Estimates, from a fitted model

CrGdMn2Se6 is characterized by a room-temperature ML-estimated atomic volume of 22.7 Å³ per atom.
Parameter used for IrC3S3 — ML-estimated bulk modulus: 22.0 GPa
Exercise 4. Use the fact that the ML-estimated transverse velocity of K8Zn11.9Cu6.1Sb28 is 2.18 km/s.
Correction: the ML-estimated lattice thermal conductivity of CrB3.3O0.7 is 51 W/(m K).
The room-temperature ML-estimated room-temperature thermal conductivity of La0.005Cu1.995Nb2O7 comes to 2.6 W/(m K).
Zr0.97Nb0.03C0.87 has a room-temperature ML-estimated volume per atom of 13.56 Å³.
The ML-estimated lattice parameter of FeNiN2 (space group P4/nmm) is 4.107 Å.
The ML-estimated energy gap exhibited by PbIBr is 2.78 eV.